Surrogate-model predictions

Within ML-r2SCAN+rVV10, Fm-3m Co2MnSi(111) on R-3m CuInO2(01-12) (remark: this method failed a lab check: work of separation) is found to have a separation work of 2.2 J/m².
AlInAs2(001) (P-4m2) [zincblende (100)] deposited on ZnSnAs2(100) (I-42d) was studied in ML-r2SCAN+rVV10, where its separation work equals 2 J/m².
Within ML-r2SCAN+rVV10, P21/m HfS3(001) on Pm-3m BaSnO3(110) is found to have a separation work of 0.3 J/m².
Within ML-r2SCAN+rVV10, HoNiSb(110) (F-43m) deposited on LaGaO3(100) (Pnma) is found to have a separation work of 1.5 J/m².
Within ML-r2SCAN+rVV10, Pmn21 TaIrTe4(001) on Cmcm Zr3AlN(001) is found to have a separation work of 1.5 J/m².
Within ML-r2SCAN+rVV10, P3221 SiO2(10-10) on Pnma GdAlO3(001) is found to have a separation work of 3.2 J/m².
Hf3Ge(110) (P42/n) deposited on W(110) (Im-3m) was studied in ML-r2SCAN+rVV10, where its separation work equals 5.1 J/m².
NbP(001) (I41md) deposited on MoO3(100) (Pnma) was studied in ML-r2SCAN+rVV10 (remark: this method failed a lab check: work of separation), where its separation work equals 2.5 J/m².
I4/mmm WSi2(110) on Cmc21 HfGeTe4(010) was studied in ML-r2SCAN+rVV10 (remark: this method failed a lab check: work of separation), where its separation work equals 0.8 J/m².
NbIr(101) (P4/mmm) deposited on SrPd5(10-10) (P6/mmm) was studied in ML-r2SCAN+rVV10, where its separation work equals 4 J/m².
Within ML-r2SCAN+rVV10, LaCu2(10-11) (P6/mmm) deposited on BaI2(100) (Pnma) (remark: this method failed a lab check: work of separation) is found to have a separation work of 0.5 J/m².
NiSi(001) (Pnma) deposited on NbRh3(100) (Pm-3m) was studied in ML-r2SCAN+rVV10, where its separation work equals 4.5 J/m².
Pm-3m HoTl(100) on Fm-3m AgCl(100) was studied in ML-r2SCAN+rVV10 (remark: this method failed a lab check: work of separation), where its separation work equals 2.1 J/m².
NbIr(110) (P4/mmm) deposited on IrO2(110) (P42/mnm) was studied in ML-r2SCAN+rVV10, where its separation work equals 4.3 J/m².
Within ML-r2SCAN+rVV10, BP(110) (F-43m) deposited on CdTe(100) (F-43m) is found to have a separation work of 0.4 J/m².
Cr2AlC(0001) (P63/mmc) deposited on Ba3As2O8(0001) (R-3m) was studied in ML-r2SCAN+rVV10 (remark: this method failed a lab check: work of separation), where its separation work equals 0.5 J/m².
Within ML-r2SCAN+rVV10, RbSmSe2(10-14) (R-3m) deposited on K2Pt(110) (Fm-3m) is found to have a separation work of 0.5 J/m².
TaB(001) (Cmcm) deposited on CuGaTe2(103) (I-42d) was studied in ML-r2SCAN+rVV10 (remark: this method failed a lab check: work of separation), where its separation work equals 2.2 J/m².
C2/m Ti8Se3(20-1) on Fm-3m Ir(110) was studied in ML-r2SCAN+rVV10, where its separation work equals 6.6 J/m².
CdSe(11-20) (P63mc) deposited on CuSbS2(001) (Pnma) was studied in ML-r2SCAN+rVV10, where its separation work equals 0.3 J/m².
HfB2(10-11) (P6/mmm) deposited on TaSi2(0001) (P6422) was studied in ML-r2SCAN+rVV10, where its separation work equals 3.8 J/m².
HfN(100) (Fm-3m) deposited on RuSi(100) (P213) was studied in ML-r2SCAN+rVV10 (remark: this method failed a lab check: work of separation), where its separation work equals 3.7 J/m².
TiSi2(010) (Fddd) deposited on Hf3Si2(100) (P4/mbm) was studied in ML-r2SCAN+rVV10, where its separation work equals 3.7 J/m².
Pm-3m LaZn(111) on Pm-3m AuZn(110) was studied in ML-r2SCAN+rVV10, where its separation work equals 2.5 J/m².